Estimated by a model fitted to DFT

| crystal | symmetry | case | method | remark | result |
|---|---|---|---|---|---|
| ordered Hf0.5Zr0.5O2 | Pc | defect pair of a F substitutional on O and a S substitutional on O, long-range-ordered alloy | ML-predicted HSE06 | shallow levels aren't counted | (+1/-1) charge transition level above the VBM 5.17 eV |
| m-HfO2 | - | defect pair of a La substitutional on Hf and interstitial F | ML-estimated HSE06 | shallow levels aren't counted | (+1/0) charge transition level above the VBM 0.41 eV |
| 4H-SiC | P63mc | defect pair of a Pt substitutional on C and a missing Si atom | surrogate HSE06 | shallow levels aren't counted | (-1/-2) charge transition level above the VBM 2.39 eV |
| wurtzite AlN | - | defect pair of a Cl substitutional on N and a Zr substitutional on Al | surrogate HSE06 | shallow levels aren't counted | (+3/+2) charge transition level above the VBM 2.96 eV |
| rock-salt MgO | - | defect pair of a La substitutional on Mg and interstitial F | surrogate HSE06 | shallow levels aren't counted | (+2/+1) charge transition level above the VBM 0.19 eV |
| sapphire (Al2O3) | - | defect pair of a Ge substitutional on Al and a Ta substitutional on Al | ML-HSE06 | shallow levels aren't counted | (+2/+1) charge transition level above the VBM 4.28 eV |
| monoclinic ZrO2 | - | defect pair of an Ag substitutional on Zr and interstitial Ni | surrogate HSE06 | shallow levels aren't counted | (+2/+1) charge transition level above the VBM 0.79 eV |